Machine-learning estimates, not calculations

At the ML-r2SCAN+rVV10 level, β-Co(111) on CoSi(100) shows an ideal work of separation (W_sep) of 4.09 J/m2.
At the ML-r2SCAN+rVV10 level, Fm-3m NaCl(110) on Fd-3m Mg2GeO4(110) shows an ideal work of separation (W_sep) of 0.93 J/m2.
According to ML-r2SCAN+rVV10, TbTe(100) on Ti₃SiC₂(0001) has an ideal work of separation (W_sep) of 2.26 J/m2.
According to ML-r2SCAN+rVV10, NbRu(110) on ScSb(100) has an ideal work of separation (W_sep) of 2.48 J/m2.